Machine-learning estimates, not calculations

Formula; Symmetry; Case; Theory; Remark; Result
monoclinic ZrO2; P21/c; As on Zr's site next to interstitial N; estimated HSE06; shallow levels aren't counted; (+5/+4) level relative to the valence band maximum 0.18 eV
4H-SiC; P63mc; B on Si's site next to Cl on Si's site; ML-estimated HSE06; shallow levels aren't counted; (0/-1) level relative to the valence band maximum 2.55 eV
monoclinic hafnium(IV) oxide; -; Li–H complex (Liᵢ–Hᵢ); surrogate HSE06; shallow levels aren't counted; (+2/0) level relative to the valence band maximum 3.71 eV
h-boron nitride; -; Zr–Zr complex (Zr_B–Zr_B); ML-HSE06; shallow levels aren't counted; (+2/+1) level relative to the valence band maximum 2.52 eV